Surrogate-model predictions

surrogate r²SCAN+rVV10 gives orthorhombic Cs2Se3(110) covered by hexagonal PdTe(0001) (remark: this method failed a lab check: work of separation) a work of separation of 0.73 J/m².